## I41/amd Mo2N(001) on Pnma YScO3(100)
ML-r²SCAN+rVV10 with HSE06 band edges results
remark: this method failed a lab check
electron barrier: 2.23 eV

## tetragonal tungsten disilicide (110) on top of orthorhombic yttrium fluoride (101)
ML-r²SCAN+rVV10 with HSE06 band edges results
remark: this method failed a lab check
electron barrier: 3.29 eV

## body-centered tetragonal indium (101) on top of hexagonal BaAgSb (0001)
ML-r²SCAN+rVV10 with HSE06 band edges results
remark: this method failed a lab check
electron barrier: 0.66 eV

## fcc gold (111) on top of tetragonal Ba4As2O (110)
ML-r²SCAN+rVV10 with HSE06 band edges results
remark: this method failed a lab check
electron barrier: 1.04 eV

## orthorhombic chrome carbide (101) on top of cubic strontium chloride (111)
ML-r²SCAN+rVV10 with HSE06 band edges results
remark: this method failed a lab check
electron barrier: 2.10 eV

## rhombohedral Bi4Se3 (0001) on top of orthorhombic tetraindium triselenide (100)
ML-r²SCAN+rVV10 with HSE06 band edges results
remark: this method failed a lab check
electron barrier: 0.31 eV

## P4/nmm HfSiS(001) on Fm-3m PbSe(111), fit 3
ML-r²SCAN+rVV10 with HSE06 band edges results
remark: this method failed a lab check
electron barrier: 0.43 eV

## trigonal dititanium oxide (0001) on top of tetragonal CuBSe2 (110)
ML-r²SCAN+rVV10 with HSE06 band edges results
remark: this method failed a lab check
electron barrier: 1.27 eV

## hexagonal hafnium (10-10) on top of orthorhombic bismuth trifluoride (101)
ML-r²SCAN+rVV10 with HSE06 band edges results
remark: this method failed a lab check
electron barrier: 1.43 eV

## hexagonal Ta5N6 (0001) on top of rhombohedral Bi2GeTe4 (0001)
ML-r²SCAN+rVV10 with HSE06 band edges results
remark: this method failed a lab check
electron barrier: -0.59 eV

## fcc rhodium (100) on top of cubic sodium sulfide (111)
ML-r²SCAN+rVV10 with HSE06 band edges results
remark: this method failed a lab check
electron barrier: 0.49 eV

## orthorhombic Ti3B4 (001) on top of β-Zr2N2S (0001)
ML-r²SCAN+rVV10 with HSE06 band edges results
remark: this method failed a lab check
electron barrier: -0.20 eV

## hexagonal Mo2GaC (0001) on top of Ruddlesden-Popper Ba2ZrS4 (001)
ML-r²SCAN+rVV10 with HSE06 band edges results
remark: this method failed a lab check
electron barrier: -0.98 eV

## I41/amd Zr9S2(001) on P42/mnm SnO2(110), fit 2
ML-r²SCAN+rVV10 with HSE06 band edges results
remark: this method failed a lab check
electron barrier: -0.61 eV

## MAX-phase V2GaC (0001) on top of rhombohedral copper gallium oxide (11-20)
ML-r²SCAN+rVV10 with HSE06 band edges results
remark: this method failed a lab check
electron barrier: 0.71 eV

## cubic actinium dihydride (110) on top of orthorhombic potassium cuprate(III) (010)
ML-r²SCAN+rVV10 with HSE06 band edges results
remark: this method failed a lab check
electron barrier: 0.48 eV

## tetragonal trinickel phosphide (110) on top of α-GaGeTe (0001)
ML-r²SCAN+rVV10 with HSE06 band edges results
remark: this method failed a lab check
electron barrier: 0.32 eV

## cubic nickel monoaluminide (110) on top of rhombohedral rhodium trifluoride (01-12)
ML-r²SCAN+rVV10 with HSE06 band edges results
remark: this method failed a lab check
electron barrier: 1.42 eV

## cubic iron rhodium (100) on top of cubic barium oxide (100)
ML-r²SCAN+rVV10 with HSE06 band edges results
remark: this method failed a lab check
electron barrier: 0.44 eV

## CsCl-type TbZn (100) on top of M-LiTa3O8 (110)
ML-r²SCAN+rVV10 with HSE06 band edges results
remark: this method failed a lab check; 4f levels left out
electron barrier: 0.25 eV

## hexagonal Ti3Se4 (10-10) on top of hexagonal beryllium oxide (0001)A
ML-r²SCAN+rVV10 with HSE06 band edges results
remark: this method failed a lab check
electron barrier: 4.48 eV

## R-3c Zr3O(0001) on P41212 TeO2(110)
ML-r²SCAN+rVV10 with HSE06 band edges results
remark: this method failed a lab check
electron barrier: 1.67 eV

## cubic iridium (100) on top of rhombohedral Ga7Te10 (01-12)
ML-r²SCAN+rVV10 with HSE06 band edges results
remark: this method failed a lab check
electron barrier: 0.97 eV

## I41md NbP(101) on C2/m Lu2Si2O7(010), fit 2
ML-r²SCAN+rVV10 with HSE06 band edges results
remark: this method failed a lab check
electron barrier: 2.88 eV